Machine-learning estimates, not calculations

1. P63/mmc Zr(0001) on Pnma Ca2SiO4(100): ML-r2SCAN+rVV10 (remark: this method failed a lab check: work of separation) work of interfacial separation 1.16 J/m²
2. Pm-3m NdHg(110) on Fm-3m CaF2(111): ML-r2SCAN+rVV10 (remark: this method failed a lab check: work of separation) work of interfacial separation 0.49 J/m²
3. Pm-3n Nb3Pt(110)/Pna21 LiB3O5(100): ML-r2SCAN+rVV10 (remark: this method failed a lab check: work of separation) work of interfacial separation 1.62 J/m²
4. I4/mmm NbPd3(001)/P4/nmm BaZrN2(001): ML-r2SCAN+rVV10 (remark: this method failed a lab check: work of separation) work of interfacial separation 1.52 J/m²
5. P-4m2 AlInP2(001) [zincblende (100)] on P21/c Ca3WO6(001): ML-r2SCAN+rVV10 work of interfacial separation 1.41 J/m²
6. P63/mmc Cr2AlC(0001)/Pnma BaCu2Se2(001): ML-r2SCAN+rVV10 (remark: this method failed a lab check: work of separation) work of interfacial separation 2.93 J/m²
7. Fm-3m ThN(100)/Pm-3m ThRh3(100): ML-r2SCAN+rVV10 work of interfacial separation 3.86 J/m²
8. P63/mmc Mg(10-10)/Pnma GdScO3(100): ML-r2SCAN+rVV10 (remark: this method failed a lab check: work of separation) work of interfacial separation 1.28 J/m²
9. Fm-3m SrTe(100)/Imm2 SrSi6N8(100): ML-r2SCAN+rVV10 work of interfacial separation 1.3 J/m²
10. Cmcm NbB(001) on P63/mmc V2AlC(10-10): ML-r2SCAN+rVV10 work of interfacial separation 2.73 J/m²
11. F-43m BAs(110) on P-4m2 AlInAs2(112) [zincblende (110)]: ML-r2SCAN+rVV10 work of interfacial separation 1.3 J/m²
12. Fm-3m Au(110)/P4/mbm V3B2(201): ML-r2SCAN+rVV10 work of interfacial separation 3.26 J/m²